Task: estimate the ML-r2SCAN+rVV10 with HSE06 band edges result for the Pnnm FeAs2(010)/Pmc21 AlGaN2(100) [wurtzite (11-20)] heterojunction.
Answer: valence band step from AlGaN2 to FeAs2 1.54 eV

Q: What does ML-r2SCAN+rVV10 with HSE06 band edges give for the F-43m GaP(110)/R-3m CdCN2(01-12) heterojunction?
A: The valence band step from CdCN2 to GaP is 1.13 eV.

Q: What does ML-r2SCAN+rVV10 with HSE06 band edges give for the P63/mmc MoS2(0001)/Cmcm BaZnOS(001) heterojunction, fit 2?
A: The valence band step from BaZnOS to MoS2 is -0.52 eV.

Q: What does ML-r2SCAN+rVV10 with HSE06 band edges give for the P-3m1 Ba5Nb4O15(0001)/Amm2 BaTiO3(010) heterojunction, fit 3?
A: The valence band step from BaTiO3 to Ba5Nb4O15 is 0.20 eV.

Q: What does ML-r2SCAN+rVV10 with HSE06 band edges give for the P-3c1 Mg4Nb2O9(0001)/P3221 SiO2(01-11) heterojunction?
A: The valence band step from SiO2 to Mg4Nb2O9 is 1.41 eV.

Task: estimate the ML-r2SCAN+rVV10 with HSE06 band edges result for the Pnma NdScO3(001)/Fd-3m Si(111) heterojunction (remark: 4f levels left out).
Answer: valence band step from Si to NdScO3 -3.67 eV

Q: What does ML-r2SCAN+rVV10 with HSE06 band edges give for the Pa-3 RuTe2(100)/R-3m RbSmO2(0001) heterojunction (remark: 4f levels left out)?
A: The valence band step from RbSmO2 to RuTe2 is -0.32 eV.

Task: estimate the ML-r2SCAN+rVV10 with HSE06 band edges result for F-43m GaN(110) on I-42d CuGaSe2(103).
Answer: valence band step from CuGaSe2 to GaN -1.40 eV

Task: estimate the ML-r2SCAN+rVV10 with HSE06 band edges result for the F-43m CdS(111)B/P-4m2 AlInP2(001) [zincblende (100)] heterojunction.
Answer: valence band step from AlInP2 to CdS -0.79 eV

Q: What does ML-r2SCAN+rVV10 with HSE06 band edges give for the I222 Ag2BaSnSe4(001)/R-3c AlF3(01-12) heterojunction?
A: The valence band step from AlF3 to Ag2BaSnSe4 is 7.00 eV.

Q: What does ML-r2SCAN+rVV10 with HSE06 band edges give for the C2/m ZnV2O6(10-1)/Cmme Pb2OClF(010) heterojunction?
A: The valence band step from Pb2OClF to ZnV2O6 is -1.12 eV.

Q: What does ML-r2SCAN+rVV10 with HSE06 band edges give for the P-3m1 ThCu2P2(0001)/Pnma Ca3AsN(110) heterojunction, fit 3?
A: The valence band step from Ca3AsN to ThCu2P2 is -0.37 eV.

Q: What does ML-r2SCAN+rVV10 with HSE06 band edges give for the Fm-3m PbS(100)/Cmcm InI(010) heterojunction?
A: The valence band step from InI to PbS is 0.11 eV.

Task: estimate the ML-r2SCAN+rVV10 with HSE06 band edges result for the Fm-3m PbSe(100)/Fm-3m CaS(100) heterojunction.
Answer: valence band step from CaS to PbSe 1.57 eV

Task: estimate the ML-r2SCAN+rVV10 with HSE06 band edges result for the I4/mmm Bi2O2Te(112)/P63/mmc GaSe(0001) heterojunction.
Answer: valence band step from GaSe to Bi2O2Te 1.04 eV

Task: estimate the ML-r2SCAN+rVV10 with HSE06 band edges result for the Pnnm FeSe2(010)/P-421m BaTe3(001) heterojunction.
Answer: valence band step from BaTe3 to FeSe2 0.57 eV